ML-r²SCAN predicts that amorphous Al–Sc–O (25.2 at.% Al, 14.8 at.% Sc and 60 at.% O) (remark: a learned potential made the glass) has a predicted band gap E$_g$ including band-tail states of 4.14 eV.

ML-r2SCAN+rVV10 gives the Cr(110)/1L SnSe$_2$ contact an unrelaxed work of adhesion of 6.41 J/m^2.

ML-r²SCAN gives Sc$_8$Sn$_6$Te$_{18}$PSe$_3$ (Imm2) a ΔH$_f$ of -0.94 eV atom⁻¹.

ML-GGA-PBEsol predicts that AcPdSi3 (I4mm) has a rigidity modulus of 56 GPa.

ML-r²SCAN gives Sr$_5$PdRh (P$\bar{4}$m2) a plasma frequency of 2.40 eV.

ML-r²SCAN gives Ta with Pd in solid solution (750 K) a grain-boundary segregation free energy ΔG$_{seg}$ of -0.52 eV.

ML-r²SCAN predicts that the (101) surface plane of jervisite (NaScSi$_2$O$_6$) (from the bulk band edges) has an E$_{vac}$ − E$_{VBM}$ of 7.53 eV.

ML-r2SCAN+rVV10 with HSE06 band edges predicts that P63/mmc Ti3Al(0001) on P21/c ZrO2(11-1) (remark: this method failed a lab check) has an n-type Schottky barrier of 0.85 eV.

ML-r²SCAN gives a LaTlO$_2$(01$\bar{1}$2) slab (R$\bar{3}$m) a r2SCAN-calculated adsorption energy E$_{ads}$ for CO of -0.37 eV.

ML-r2SCAN+rVV10 predicts that CdICl (Cmmm) has a hole effective mass of 1.15 m0.

ML-r2SCAN+rVV10 with HSE06 band edges predicts that FeNi(101)/Ga$_4$GeO$_8$(001) (remark: this method failed a lab check) has an n-type Schottky barrier of 0.95 eV.

ML-r2SCAN+rVV10 gives Cd$_3$Zn$_2$TeSe$_4$ (Imm2) a predicted E$_g$ of 0.88 eV.

ML-r²SCAN predicts that one germanium and one silicon atom with their lattice sites swapped in ordered Ge$_{0.1875}$Si$_{0.8125}$ (P1) (charge: 0) has a defect formation energy E$_{form}$ of a closely spaced antisite pair of -0.01 eV.

ML-r2SCAN+U predicts that LuMn3Pt4O12 (Im-3) has a ΔH$_f$ of -1.52 eV atom⁻¹.

ML-r2SCAN+U predicts that AgTiO$_2$ (P6$_3$/mmc) has a rigidity modulus of 45.3 GPa.

ML-r²SCAN gives a VSb$_2$ contact to CdZnTe$_2$(110) an interface energy of 0.75 J/m^2.